Neural-network predictions for real and hypothetical materials

hexagonal Zn3ZrO5 [P63mc] was studied in ML-r2SCAN, where its ion-clamped dielectric constant equals 4.25.
Within ML-HSE06, monoclinic Ca11Al14O32 [C2] is found to have an ion-clamped dielectric constant of 2.52.
orthorhombic Tl2NiMnO6 [Ibca] was studied in ML-HSE06, where its ion-clamped dielectric constant equals 6.34.
orthorhombic BeSiP2 [Pna21] was studied in ML-r2SCAN, where its ion-clamped dielectric constant equals 8.7.
Within ML-HSE06, CsTlFe2I8 [P-3] is found to have an ion-clamped dielectric constant of 4.49.
Within ML-HSE06, Li2Hf6O13 [I-42m] is found to have an ion-clamped dielectric constant of 3.98.
triclinic ZnCoP2O7 [P-1] was studied in ML-HSE06, on the structure from r²SCAN, where its ion-clamped dielectric constant equals 2.97.
Tl(SeO3)F [P21/m] was studied in ML-r2SCAN, where its ion-clamped dielectric constant equals 3.14.
Within ML-r2SCAN, Na6U3Cu14Te3O27 [P1] is found to have a clamped-ion permittivity ε_∞ computed with the r2SCAN functional of 5.93.
MnTi4(PO4)6 [I4122] was studied in ML-r²SCAN+U and HSE06, where its ion-clamped dielectric constant equals 3.27.
Within ML-r2SCAN, cubic BaSrIrTaO6 [F-43m] is found to have an ion-clamped dielectric constant of 5.96.
trigonal LiPaTeO6 [P321] was studied in ML-r2SCAN, where its clamped-ion permittivity ε_∞ computed with the r2SCAN functional equals 4.18.
K2Sr4Cl3F9 [Amm2] was studied in ML-r²SCAN and HSE06, where its ion-clamped dielectric constant equals 2.27.
Within ML-HSE06, La6Ge2VS14 [R3] is found to have an ion-clamped dielectric constant of 6.29.
Within ML-HSE06, monoclinic CrNb2Mo2O14 [Cm] is found to have an ion-clamped dielectric constant of 4.52.
Within ML-HSE06, monoclinic FeAsP [P21/c] is found to have an ion-clamped dielectric constant of 16.7.
Within ML-r2SCAN, triclinic Na2PbP2O7 [P-1] is found to have an ion-clamped dielectric constant of 2.84.
Within ML-HSE06, on the structure from r²SCAN+rVV10, monoclinic Zn2SiS4 [C2] is found to have an ion-clamped dielectric constant from the HSE06 hybrid functional of 5.09.
triclinic Y11ThTa3TcO28 [P1] was studied in ML-HSEsol, where its ion-clamped dielectric constant equals 4.12.
monoclinic Li4VCrF12 [Cm] was studied in ML-PBEsol+U, where its ion-clamped dielectric constant equals 2.42.
Within ML-r2SCAN, Mn6GaRh3Se2S12 [P21] is found to have a clamped-ion permittivity ε_∞ computed with the r2SCAN functional of 12.1.
Sr2AgInAsPH2 [R3m] was studied in ML-HSE06, where its ion-clamped dielectric constant equals 8.4.
monoclinic NdS2 [P21/c] was studied in ML-r2SCAN, where its ion-clamped dielectric constant equals 8.4.
orthorhombic Ga8SiO14 [Pmc21] was studied in ML-HSE06, where its ion-clamped dielectric constant equals 3.05.
monoclinic YSbO4 [P21/c] was studied in ML-r2SCAN, where its ion-clamped dielectric constant equals 3.95.
Within ML-HSE06, on the structure from r²SCAN+U, monoclinic Pb3Cu8ZnO8 [P2] is found to have an ion-clamped dielectric constant of 5.96.
Within ML-HSE06, on the structure from r²SCAN, rhombohedral Sr3ZnTcO6 [R-3c] is found to have an ion-clamped dielectric constant from the HSE06 hybrid functional of 4.14.
Within ML-HSE06, ZnBeSi2N4 [I-4] is found to have an ion-clamped dielectric constant of 4.49.
Within ML-r²SCAN and HSE06, orthorhombic ErInO3 [Pnma] is found to have an ion-clamped dielectric constant of 4.04.
tetragonal ZnInAlO4 [I4/m] was studied in ML-HSE06, where its ion-clamped dielectric constant equals 3.44.
Within ML-r2SCAN, Pb9(ClO4)2F16 [R-3] is found to have a clamped-ion permittivity ε_∞ computed with the r2SCAN functional of 3.23.
triclinic Zn3BN3 [P-1] was studied in ML-r2SCAN, where its clamped-ion permittivity ε_∞ computed with the r2SCAN functional equals 5.47.